Machine-learning estimates:

ML-r²SCAN with HSE06 band edges gives diamond(111) covered by V2C (remark: this method failed a lab check) an electron Schottky barrier of 4.1 eV.

ML-DFT-r2SCAN predicts that a (112) slab of tetragonal Pt9ZrHf2 [P4/mmm, No. 123] has a r²SCAN adsorption energy of NH3 of -1.4 eV.